At the ML-DFT-r2SCAN level, Si(100) with a TiNi2Ga overlayer, with interfacial Be shows an interfacial energy of 0.5 J/m².
At the ML-DFT-HSE06 level, K2Hg5Ge3Se12 [P-3] shows an estimated energy gap of 1.7 eV.
At the ML-DFT-HSE06 level, CaCuV2O7 [Pnma] shows a high-frequency relative permittivity of 3.8.
At the ML-r2SCAN, quasi-harmonic to first order level, YTiCrFe11B3 [Cm] shows a r2SCAN-calculated average linear thermal expansivity at T = 300 K of 9 ×10⁻⁶ K⁻¹.
At the ML-DFT-r2SCAN level, RbBaSr3MgSbTe4 [P4/nmm] shows a bulk elastic modulus of 30 GPa.
At the ML-r2SCAN+D4 level, the Na3YSc2S6(001) surface [C2/m] shows a specific surface energy of 0.6 J/m².
According to ML-DFT-r2SCAN, the Ba3Au/a-HfSiO4 interface (remark: a learned potential made the glass) has a work of separation W_sep without relaxation of 2.3 J/m².
At the ML-r2SCAN+rVV10 level, a-Si23.5Mg10.3Ti2.9O63.2 (remark: a learned potential made the glass) shows a density ρ of 2.6 g/cc.
According to ML-r2SCAN+rVV10, a-SiTe (atomic ratio Si:Te = 8:92) (remark: a learned potential made the glass) has a Young modulus of 18 GPa.
At the ML-DFT-HSE06 level, silver on the yttrium site in strontium yttrium oxide [Cmcm] (remark: further charges may be stable) shows an acceptor ionization energy (0/1−) of 1.3 eV.
According to ML-DFT-r2SCAN, the KMgSnSb(001) surface [P212121] has an ionization energy of 2.9 eV.
At the ML-DFT-PBEsol level, the Hf4VC3As2(10-10) surface [P-3m1] shows a work function of 4.1 eV.
According to ML-r2SCAN+D3, a-GeSbSeS (atomic ratio Ge:Sb:Se:S = 38:17:9:36) (remark: a learned potential made the glass) has an estimated electronic gap not counting tail states of 1.4 eV.
At the ML-DFT-r2SCAN level, H-terminated diamond(110) with a Ti2Ga overlayer shows an interfacial energy of 0.9 J/m².
According to ML-DFT-r2SCAN, the (10-1) surface of CaSn3O(PO4)3 [P21/m] has a specific surface energy of 0.5 J/m².
At the ML-r2SCAN+U, with HSE06's ε∞ level, K2Cu3(SeO3)4 [P-1] shows an ε(0) of 7.
At the ML-r2SCAN+rVV10 level, YTaSnPt [C2/m] shows a modulus of rigidity of 57 GPa.
At the ML-r2SCAN+rVV10 level, R3m NiS(02-21) on P-3m1 SrMg2N2(10-11) (remark: this method failed a lab check) shows a W_sep of 1.2 J/m².
At the ML-HSE06 + SOC level, the GaAsSb (12.5% Sb)/AlSb heterojunction, (001) orientation, at the in-plane lattice constant of InP (remark: this method failed a lab check) shows a VBO (GaAs0.875Sb0.125 relative to AlSb) of -0.1 eV.
At the ML model of a learned potential level, a-SiTe (atomic ratio Si:Te = 19:81) shows a density ρ of 4.9 g/cc.
According to an ML model of a dielectric-dependent hybrid + SOC, the β-Al0.25In0.25Ga1.5O3/β-Al1.25In0.5Ga0.25O3 heterojunction, (010) orientation, at the in-plane lattice constant of β-Al2O3 (remark: this method failed a lab check) has a CBO (β-Al1.25In0.5Ga0.25O3 relative to β-Al0.25In0.25Ga1.5O3) of 0.4 eV.
At the ML-r2SCAN with HSE06's shift level, amorphous Zr79Nb15Hf6 oxide (remark: a learned potential made the glass; this method failed a lab check) shows an estimated E_Tauc of 4.5 eV.
At the ML-DFT-r2SCAN level, GdCo9Au17 [Imm2] shows a formation enthalpy of 0.0 eV/atom.
According to an ML model of a dielectric-dependent hybrid + SOC, Ba0.5Pb0.5Zr0.5Ti0.5O3/Sr0.5Pb0.5ZrO3 on SrSnO3(001) (remark: this method failed a lab check) has a VBO (Ba0.5Pb0.5Zr0.5Ti0.5O3 relative to Sr0.5Pb0.5ZrO3) of -0.3 eV.
At the ML-r2SCAN+U level, Ca2ScF7 [P21/c] shows a conduction-band effective mass of 21 m0.
At the ML-r2SCAN with HSE06's shift level, a-InGeSbS (atomic ratio In:Ge:Sb:S = 22:19:19:40) (remark: a learned potential made the glass; this method failed a lab check) shows an estimated E_Tauc of 0.5 eV.
At the ML-HSE06 + SOC level, the SiGe (37.5% Ge)/Al0.125Ga0.875As0.5625Sb0.4375 heterojunction, (110) orientation, at the in-plane lattice constant of Ge (remark: this method failed a lab check) shows a CBO (Al0.125Ga0.875As0.5625Sb0.4375 relative to Si0.625Ge0.375) of 0.2 eV.
At the ML-DFT-r2SCAN level, Ni9Ge2S2 [I-4m2] (remark: without LO-TO splitting) shows a highest phonon wavenumber at q = 0 (without LO–TO splitting) of 398 cm-1.
According to ML-DFT-r2SCAN, Y3SbO7 [P-1] has a modulus of rigidity of 86 GPa.
At the ML-r2SCAN with HSE06 band edges level, a nitrogen monovacancy in BaThWN4 [P21/m] (remark: further charges may be stable) shows an acceptor ionization energy (0/1−) of 3.2 eV.
According to ML-DFT-r2SCAN, K3Bi2V3O12 [P63] has an estimated energy gap of 3.5 eV.
At the ML-HSE06 + SOC level, the Al0.3125In0.6875As0.0625Sb0.9375/InGaAs (6.25% In) heterojunction, (001) orientation, at the in-plane lattice constant of In0.0625Al0.9375Sb (remark: this method failed a lab check) shows a CBO (In0.0625Ga0.9375As relative to Al0.3125In0.6875As0.0625Sb0.9375) of -0.9 eV.